ML-r²SCAN+rVV10 with HSE06 band edges predicts that ML SnSe2 in contact with Ta(110) (remark: this method failed a lab check) has an n-SBH of 0.61 eV. ML-r²SCAN predicts that a (1 1 1)-oriented LuHfOsB2 surface (space group P4/mbm) has a surface energy of 2.60 J/m². ML-r²SCAN+rVV10 with HSE06 band edges gives RbTmO2(0001) on FeP2(001) (remark: 4f levels left out) a barrier height for holes going from RbTmO2 to FeP2 of 0.38 eV. ML-r²SCAN gives Ti2VW2 (space group C2/m) a B0 of 187 GPa. ML-r²SCAN with hybrid band edges predicts that Ta0.9Sc0.1O2.4 in contact with 4H-SiC (remark: a learned potential made the glass; this method failed a lab check) has a ΔEc (Ta0.9Sc0.1O2.4 relative to 4H-SiC) of 0.37 eV. ML-r²SCAN with HSE06 band edges predicts that N_O in Mg6GeO8 (space group Fm-3m) (remark: further charges may be stable) has a trap level Et − Ev (1+/0) of 1.36 eV. ML-r²SCAN and r²SCAN+rVV10 gives sodium arsenide (Na3As) (space group P63cm) a static εr of 12.9. ML-r²SCAN, without spin-orbit coupling, averaged at 300 K, over all directions gives ordered Ag2GeTe0.25SeS1.75 (space group P1) a direction-averaged hole mass of 1.51 m_0. ML-r²SCAN+rVV10 gives GaSn2Sb (space group I-42d) a plasma energy of 0.93 eV. ML-r²SCAN gives Mg2MnAl3 (space group Cmcm) a plasma energy of 3.25 eV. ML-r²SCAN predicts that the (1 1 0) surface of calcium oxide (CaO) (space group C2/c) has a surface energy of 1.29 J/m². an ML model of a dielectric-dependent hybrid + SOC gives the PbSnO3/CaSnO3 heterojunction (substrate: YLuO3(001)) (remark: this method failed a lab check) a barrier height for electrons going from PbSnO3 to CaSnO3 of 0.35 eV.